Approximate values: calculated results with some random noise added.

For interstitial Zr diffusion in zinc blende ZnS (F-43m, q = +2), the migration barrier (in all three dimensions) expected from approximate r2SCAN is about 0.69 eV.
With approximate HSE06, the migration barrier (in all three dimensions) for vacancy-assisted diffusion of substitutional S on As sites in zinc blende aluminum arsenide (F-43m, q = +2) (remark: The guest and the vacancy have formal charges of one sign, so they may repel, and be kept together only by the definition) is about 2.18 eV.
At the approximate r2SCAN level, the migration barrier (along [0 0 1]) for interstitial Fe diffusion in α-quartz silica (P3221, q = +2, unpaired electrons: 4) is 0.19 eV.
Estimated migration barrier (in all three dimensions) for interstitial Hf diffusion in garnet YAG (Ia-3d, q = +2) (approximate r2SCAN): about 2.58 eV.
For reference, the approximate r2SCAN migration barrier (in all three dimensions) for vacancy-assisted diffusion of substitutional C on O sites in rutile titanium dioxide (P42/mnm, q = 0) (remark: The test that the top is a first-order saddle didn't settle) is about 1.36 eV.
The migration barrier (along [0 1 0]) for interstitial Sn diffusion in ordered crystalline IGZO (P2/m, q = +2) (remark: r2SCAN's barrier changed by -0.48 eV from the smaller supercell to the larger, so it may not be converged in the cell's size; In r2SCAN a form with the displaced host atom further from the guest, or the host further rearranged, lies up to 0.3 eV below the lowest compact form), according to approximate r2SCAN, is about 1.7 eV.
Question: For interstitial Ar diffusion in zinc blende ZnS (F-43m, q = 0) (remark: The lowest form's or the saddle's largest moves, in the smaller cell and then in HSE06, add up to over 0.8 Å, so HSE06's value is less sure), what is the migration barrier (in all three dimensions) in approximate HSE06? Answer: about 0.2 eV.
As for Co migration by the interstitial mechanism in ZrO2 (P21/c, monoclinic, charge +2, unpaired electrons: 1) (remark: If the spin changes on the way, to 3 unpaired electrons, the barrier in r2SCAN could be as low as 2.90 eV; If the spin changes on the way, to 3 unpaired electrons, the barrier in HSE06 could be as low as 2.59 eV), the migration barrier (along [1 0 1]) with approximate r2SCAN comes out at about 2.8 eV.
In this work, the migration barrier (in all three dimensions) for vacancy-assisted diffusion of substitutional Bi on Si sites in diamond-cubic silicon (Fd-3m, q = -1, unpaired electrons: 2) (remark: If the spin changes on the way, to 0 unpaired electrons, the barrier in r2SCAN could be as low as 1.65 eV; If the spin changes on the way, to 0 unpaired electrons, the barrier in HSE06 could be as low as 1.52 eV) at the approximate HSE06 level is 1.93 eV.
Note on interstitial Si diffusion in zinc blende aluminum arsenide (F-43m, q = 0) (remark: At the highest saddle the closed shell isn't the lowest electronic state; If the spin changes on the way, to 2 unpaired electrons, the barrier in r2SCAN could be as low as 0.52 eV): migration barrier (in all three dimensions) with approximate HSE06 is about 0.6 eV.
For interstitial He diffusion in rock salt zirconium nitride (Fm-3m), the approximate r2SCAN migration barrier (in all three dimensions) is about 0.72 eV.
The migration barrier (in all three dimensions) obtained with approximate HSE06 for interstitial Pt diffusion in diamond-cubic germanium (Fd-3m, q = 0) is about 0.21 eV.
The value we adopt for the approximate r2SCAN migration barrier (within the (0 0 1) plane) of interstitial Mn diffusion in 4H-silicon carbide (P63mc, q = +1) (remark: The lowest form's or the saddle's largest moves, in the smaller cell and then in HSE06, add up to over 0.8 Å, so HSE06's value is less sure; At the highest saddle the closed shell isn't the lowest electronic state; If the spin changes on the way, to 2 unpaired electrons, the barrier in r2SCAN in the smaller cell could be as low as 3.01 eV; If the spin changes on the way, to 4 unpaired electrons, the barrier in r2SCAN could be as low as 2.41 eV; If the spin changes on the way, to 4 unpaired electrons, the barrier in HSE06 could be as low as 2.28 eV) is about 3.40 eV.
Question: For interstitial Au diffusion in 4H-silicon carbide (P63mc, q = -1), what is the migration barrier (within the (0 0 1) plane) in approximate r2SCAN? Answer: about 1.69 eV.
